ML estimates for materials that may not exist (not first-principles results)

When amorphous Hf$_{67}$C$_{33}$ (at.%, mass density 2.656 g cm⁻³) is calculated with ML-r2SCAN+rVV10 (remark: a learned potential made the glass), the Young's modulus is 181 GPa.